Estimated by a model fitted to DFT

formula & functional & remark & work of separation per unit area [J/m²] \\
\hline
R-3m Bi(0001)/Pnma TlF3(101) junction & ML-predicted r2SCAN+rVV10 & this method failed a lab check: work of separation & 1.27 \\
Pm-3m TmAu(110)/Fd-3m ZnGa2O4(110) junction & ML-predicted r2SCAN+rVV10 & this method failed a lab check: work of separation & 2.54 \\
P63/mmc Ti2GaN(0001) on F-43m BeTe(111)B & ML-predicted r2SCAN+rVV10 & this method failed a lab check: work of separation & 2.42 \\
I4/mmm In(001) on Pnma PtSi(100) & ML-predicted r2SCAN+rVV10 & - & 2.09 \\
Cmc2_1 Ag2GeS3(110)/F-43m TbNiSb(110) junction & ML-predicted r2SCAN+rVV10 & - & 1.6 \\
Pm-3m PrHg(110)/P4/mmm MnPt(110) junction & ML-predicted r2SCAN+rVV10 & - & 2.61 \\
P-3m1 Ag2F(01-11)/Pm-3m ZrIr3(100) junction & ML-predicted r2SCAN+rVV10 & - & 3.06 \\
Pmmn Cu3Sn(021)/Fm-3m GeTe(100) junction & ML-predicted r2SCAN+rVV10 & this method failed a lab check: work of separation & 1.03 \\
P6_3/mmc PdTe(10-10)/Pm-3m LaPd3(100) junction & ML-predicted r2SCAN+rVV10 & - & 1.98 \\
Pm-3n Nb3Au(110)/Pm-3m Sr3BiN(110) junction & ML-predicted r2SCAN+rVV10 & this method failed a lab check: work of separation & 2.53 \\
Pm-3m RuAl(100) on P42/mnm V8N(100) & ML-predicted r2SCAN+rVV10 & - & 7.03 \\
P6/mmm TaB2(0001) on Fm-3m SnTe(111) & ML-predicted r2SCAN+rVV10 & this method failed a lab check: work of separation & 2.49 \\
Cmcm ZrTe5(010) on P-3m1 HfTe2(0001) & ML-predicted r2SCAN+rVV10 & - & 0.23 \\
P6_3/mmc C(0001)/C2/m CuAl(10-1) junction & ML-predicted r2SCAN+rVV10 & - & 0.37 \\
Fm-3m Co2MnSi(111) on Pm-3m PdCu3(111) & ML-predicted r2SCAN+rVV10 & - & 3.3 \\
Im-3m W(100)/I-4 ZnIn2Se4(100) junction & ML-predicted r2SCAN+rVV10 & this method failed a lab check: work of separation & 2.19 \\